- Sn (101)/ML PtSe$_{2}$ contact: ML-r2SCAN+rVV10 work of adhesion W$_{adh}$ for rigid separation 0.48 J m⁻²
- Zn2HfTiN4 [Pmn21], (010) surface: ML-r²SCAN ionization energy 5.72 eV
- La$_{2}$Mg$_{3}$Zr$_{3}$N$_{8}$ [No. 2], Vac$_\text{N}$: ML-r2SCAN with HSE06 band edges (remark: further charges may be stable) ε(1+/0) − E$_{v}$ 1.78 eV
- BiFeO$_{3}$ (11-20)/GaAs (110) junction, fit 2: ML-r2SCAN+rVV10 with HSE06 band edges ΔE$_{v}$ (BiFeO$_{3}$ relative to GaAs) -2.22 eV
- Pr$_{4}$In$_{4}$Se$_{9}$S$_{3}$(11-20) slab [No. 185]: ML-r²SCAN (remark: 4f levels left out) ionization energy 5.75 eV
- Nb in Co at 400 K: ML-r²SCAN grain-boundary segregation free energy ΔG$_{seg}$ -0.56 eV
- amorphous Sb59S37Te4: ML-r2SCAN with HSE06's shift (remark: a learned potential made the glass; this method failed a lab check) estimated Tauc optical gap 0.62 eV
- LiMg$_{2}$Pt [No. 63]: ML-r²SCAN modulus of rigidity 28.4 GPa